# Values estimated by a neural network for known or invented materials (not calculations)

We ran ML-r2SCAN on the (3 2 1) Nb6TiGe surface (#200) and found that its work function is 3.72 eV.
When the (1 0 3) Zn2CuZr6 surface (#139) is calculated with ML-r2SCAN, the work function is 3.87 eV.
When the (1 0 3) BiPb3Te2 surface (#139) is calculated with ML-r2SCAN+rVV10, the work function is 4.14 eV.
When the (1 0 1) Al4Ga2RhSr surface (#123) is calculated with ML-r2SCAN, the work function is 3.17 eV.
When the (0001) Mg2Sc6O surface (#164) is calculated with ML-r2SCAN, the work function is 3.83 eV.
We ran ML-r2SCAN on the (11-20) In5YLa4 surface (#160) and found that its work function is 3.34 eV.
When the (0 0 1) Bi2Au surface (#61) is calculated with ML-r2SCAN+rVV10, the work function is 4.22 eV.
When the (1 0 1) CoPt surface (#123) is calculated with ML-r2SCAN, the work function is 5.12 eV.